{"formula": "Ir(111)/Nb2C(0001)", "xc": "ML-r2SCAN+rVV10", "remark": "this method failed a lab check", "work of interfacial separation per unit area [J/m2]": 6.28}
{"formula": "CoAl(110)/anatase-type TiO2(101)", "xc": "ML-r2SCAN+rVV10", "remark": "this method failed a lab check", "work of interfacial separation per unit area [J/m2]": 1.09}
{"formula": "Ni(111) on C-ended MoC(0001) (tungsten carbide structure)", "xc": "ML-r2SCAN+rVV10", "remark": "this method failed a lab check", "work of interfacial separation per unit area [J/m2]": 5.95}
{"formula": "Pt(001)/NiSi(210)", "xc": "ML-r2SCAN+rVV10", "remark": "this method failed a lab check", "work of interfacial separation per unit area [J/m2]": 4.45}
{"formula": "CoAl(110)/CoSi(001)", "xc": "ML-r2SCAN+rVV10", "remark": "this method failed a lab check", "work of interfacial separation per unit area [J/m2]": 3.58}
{"formula": "Tl(0001)/Ti-terminated Ti2SC(0001)", "xc": "ML-r2SCAN+rVV10", "remark": "this method failed a lab check", "work of interfacial separation per unit area [J/m2]": 2.44}
{"formula": "Fe(110)/zinc blende-type SiC(110)", "xc": "ML-r2SCAN+rVV10", "remark": "this method failed a lab check", "work of interfacial separation per unit area [J/m2]": 3.82}
{"formula": "Al(111)/α-cristobalite-type SiO2(001)", "xc": "ML-r2SCAN+rVV10", "remark": "this method failed a lab check", "work of interfacial separation per unit area [J/m2]": 1.60}